a-SiO2/(Zr,Ce)Ox/a-HfO2 (Zr:Ce = 75:25 in the interlayer) | ML-DFT-r2SCAN (remark: a learned potential made the glass; this method failed a lab check; the HfO2 is largely crystalline) | threshold voltage shift ΔVth -0.29 V